Surrogate-model predictions

{"formula": "hafnon, HfSiO4", "case": "In on Si's site next to Na on Hf's site", "xc": "ML-estimated HSE06", "binding energy associated with In_Si(-1) + Na_Hf(-3) → In_Si–Na_Hf(-4) [eV]": -1.01}
{"formula": "monoclinic HfO2", "case": "W on Hf's site next to interstitial Co", "xc": "ML-estimated HSE06", "defect-pair binding energy for W_Hf(0) + Co_i(0) → W_Hf–Co_i(0) [eV]": 0.44}
{"formula": "theta-Al2O3", "sg": "C2/m", "case": "nearest-neighbor pair of substitutional hafnium on the aluminum sublattice and carbon replacing an aluminum atom", "xc": "ML-estimated HSE06", "neutral complex dissociation energy [eV]": 2.51}
{"formula": "zinc-blende InP", "case": "substitutional Si on the In site immediately neighbouring a single Y atom replacing In", "xc": "ML-predicted HSE06", "binding energy of the +1 complex [eV]": 0.07}